Estimates, from a fitted model

# ML-estimated forbidden gap [eV]; ML-estimated bulk modulus [GPa]; ML-estimated melting point [K]
CsErSrS₃ (Cmcm, orthorhombic), 3.7 42.6 1818
Na2SWO6, 4.4 37.2 909
Re₂SBr₂, 1.6 26.5 1041
Cs₆NaScMn₂Br₁₄, 3.8 15.6 849
Cu₂K₂Se₄V, 1.4 25.8 1116
Ca2MnO2F2, 4.8 101 1684
Ag0.04Na0.96F, 7.6 47.5 1106
CuIr2O3.6Se0.4, 0.8 180 1464